Output of a DFT surrogate for known or invented materials (not calculations):

ML-r²SCAN with HSE06 band edges gives interstitial H in Ag2O3 (Fdd2) (remark: further charges may be stable) a transition level above valence band (+1/0) of 1.7 eV.